Bi$_{2}$Ge$_{2}$S$_{5}$ in P-3m1 was studied in ML-r²SCAN, where its predicted bandgap energy equals 0.9 eV.

Within ML-r²SCAN+rVV10, a Bi(0001)/BaSO$_{4}$(001) stack (remark: this method failed a lab check) is found to have a work of separation of 0.2 J/m².